Surrogate-model predictions

Crystal, Space group, System, Theory, E_bind (energy released on pairing) for Nb(Hf)⁻ + W(Hf)³⁻ → (Nb(Hf)-W(Hf))⁴⁻ [eV]
polar orthorhombic HfO2, "Pca21, no. 29", Nb(Hf)–W(Hf) pair, ML-estimated HSE06 hybrid DFT, 0.01